* CsTl3Cd8Br9Cl3 in P-1: ML-r²SCAN+rVV10 estimated VBM–CBM gap 1.95 eV